Surrogate-model predictions

CoSi2 (Fm-3m), Pd migration by the vacancy mechanism, fluorite-type, on Si's site, paired with a vacancy of Si / surrogate DFT-r2SCAN / migration barrier 1.76 eV